Values estimated by a neural network (not simulated directly).

ML-DFT-r2SCAN run on ordered Ba3Sb0.25P0.75 (R3), (0001) face finished: H2O adsorption energy (r2SCAN) = -0.9 eV
an ML model of the study of adsorption in HSE06 (starting from r2SCAN's structures) run on intermetallic Zr5Au4Al (P4/mmm), (001) face finished: CO adsorption energy (HSE06) = -2.5 eV
ML-RPBE run on Sc2Be4C5 (scandium beryllium carbide) (C2/m), (100) face finished: RPBE ΔE_ads(*H) = -0.7 eV
ML-RPBE run on intermetallic TmCoIn (Pnma), (101) face finished: RPBE Ead(CO) = -2.0 eV
an ML model of the study of adsorption in HSE06 (starting from r2SCAN's structures) run on BiSbO4 (Pnna), (010) face finished: OH adsorption energy (HSE06) = 2.2 eV
ML-DFT-r2SCAN run on Mg2Nb2O7 (C2/m), (110) surface finished: H2O adsorption energy (r2SCAN) = -1.0 eV
ML-DFT-r2SCAN run on RhZn (Pm-3m), (221) surface finished: ΔE_H* (r2SCAN) = -0.7 eV
an ML model of the study of adsorption in HSE06+D4 (starting from r2SCAN's structures) run on chalcopyrite CdSnSb2, (112) face finished: E_ads(S) from HSE06+D4 = -0.2 eV
ML-RPBE run on CuHfO3 (P63/mmc), (10-10) surface finished: RPBE Ead(OH) = 0.9 eV
ML-DFT-r2SCAN run on V3W2N (vanadium tungsten nitride) (P3m1), (0001) face finished: CO adsorption energy (r2SCAN) = -2.8 eV
ML-RPBE run on NbMnP3 (niobium manganese phosphide) (C2/m), (100) face finished: RPBE ΔE_ads(*O) = 0.0 eV
ML-DFT-r2SCAN run on MgBeSi (P63/mmc), (0001) surface finished: OH adsorption energy (r2SCAN) = -1.7 eV
an ML model of the study of adsorption in HSE06 (starting from r2SCAN's structures) run on Sc2InSb3 (scandium indium antimonide) (P-4m2), (001) face finished: CO adsorption energy (HSE06) = -0.5 eV
ML-DFT-r2SCAN run on intermetallic Ta4Nb5Pt2 (C2/m), (20-1) face finished: ΔE_S* (r2SCAN) = -3.6 eV
ML-RPBE run on OPdSn2 (Pnma), (101) face finished: RPBE ΔE_ads(*O) = 1.0 eV
an ML model of the study of adsorption in HSE06 (starting from r2SCAN's structures) run on KGa3As2Se2 (P-4m2), (114) face finished: HSE06 ΔE_ads(H) = 0.5 eV